{"formula": "PdGeS3", "sg": "C2/m", "case": "Sb on Ge's site", "xc": "an ML model of the study of a defect (r2SCAN+rVV10, against HSE06's band edges)", "remark": "further charges may be stable", "ΔE_f of the defect at midgap under optimal growth conditions for its formation [eV]": 1.08}
{"formula": "HfAuGa", "sg": "No. 216", "xc": "ML-DFT-HSE06", "estimated VBM–CBM gap [eV]": 0.85}
{"formula": "(0001) RhNHF2 surface", "sg": "No. 164", "xc": "ML-r2SCAN+rVV10", "ionization potential [eV]": 6.21}
{"formula": "amorphous Pb-doped HfO2 (9 cation % Pb)", "xc": "ML-r2SCAN+rVV10", "remark": "a learned potential made the glass", "E-modulus [GPa]": 134}
{"formula": "ordered Ba0.5Ca0.5O", "sg": "No. 63", "case": "neutral O vacancy defect, O-rich limit", "xc": "ML-DFT-r2SCAN", "formation energy E_f [eV]": 6.44}
{"formula": "Nb3Al30Co6MoW4", "sg": "No. 63", "xc": "ML-DFT-r2SCAN", "K_0 [GPa]": 158}
{"formula": "YAl0.5In0.5O3/SrZr0.5Sn0.5O3 interface, (001) orientation, at the in-plane lattice constant of LaAl0.75In0.25O3", "xc": "an ML model of a dielectric-dependent hybrid + spin-orbit coupling", "remark": "this method failed a lab check", "CBM of SrZr0.5Sn0.5O3 relative to YAl0.5In0.5O3 [eV]": 0.09}
{"formula": "Rh3RuO6", "sg": "No. 146", "case": "neutral Rh vacancy defect, Rh-rich limit", "xc": "ML-r2SCAN+rVV10", "formation energy E_f [eV]": 1.66}
{"formula": "Sr3Mn on amorphous HfSiO4", "xc": "ML-DFT-r2SCAN", "remark": "a learned potential made the glass", "rigid work of separation [J m-2]": 2.63}
{"formula": "cubic CrN(100) on top of cubic AlSb(100), coincidence cell 2", "xc": "ML-r2SCAN+rVV10", "remark": "this method failed a lab check", "work of separation [J m-2]": 1.27}
{"formula": "SbIrGeO6", "sg": "No. 163", "xc": "ML-DFT-r2SCAN", "enthalpy of formation [eV atom⁻¹]": -1.30}
{"formula": "BiScSe3", "sg": "P21/m", "case": "Bi on Se's site", "xc": "ML-DD-RSH-CAM", "remark": "further charges may be stable", "E(+1/0) - E_VBM [eV]": 0.43}